Estimates, from a fitted model

For each compound: ML-estimated enthalpy of formation from the elements [eV/atom]; ML-estimated volume per atom [Å³]; ML-estimated Debye characteristic temperature [kelvin]; ML-estimated thermal conductivity κ [W/mK]
Ta2SiS10: -0.76 24.2 200 2.41
MnCa6O8: -3.0 13.20 600 4.65
In6SrSe10: -0.8 27.8 180 0.77
HfSi2O6: -3.4 12.63 550 7.5
La2Cu2GeO7: -2.4 12.77 410 2.74
LaB13: -0.31 8.38 1000 82
Sb4S13Pb7: -0.41 25.6 180 0.70
NbKSe3: -1.0 26.8 170 0.77